Machine-learning estimates, not calculations

| Compound | Theory | Remark | Interface separation energy [J/m2] |
|---|---|---|---|
| VH2 (111) [Fm-3m] covered by BiTi8O7 (010) [Cmmm] | ML-r²SCAN+rVV10 | - | 1.7 |
| Si (110) [Fd-3m] covered by Y2BiO2 (103) [I4/mmm] | ML-r²SCAN+rVV10 | this method failed a lab check: work of separation | 1.6 |
| ZnF2 (100) [P42/mnm] covered by Pd4S (100) [P-421c] | ML-r²SCAN+rVV10 | this method failed a lab check: work of separation | 0.6 |
| KErS2 (0001) [R-3m] covered by PdGa (100) [P213] | ML-r²SCAN+rVV10 | this method failed a lab check: work of separation | 0.4 |
| ZnS (100) [F-43m] covered by CaCN2 (01-12) [R-3m] | ML-r²SCAN+rVV10 | - | 0.8 |
| CuPN2 (110) [I-42d] covered by IrGe4 (10-10) [P3121] | ML-r²SCAN+rVV10 | this method failed a lab check: work of separation | 1.9 |
| TaAs (001) [I41md] covered by Pd3S (111) [Cmcm] | ML-r²SCAN+rVV10 | - | 4 |
| Ca3V2O8 (100) [C2/m] covered by Mg (10-10) [P63/mmc] | ML-r²SCAN+rVV10 | this method failed a lab check: work of separation | 1.1 |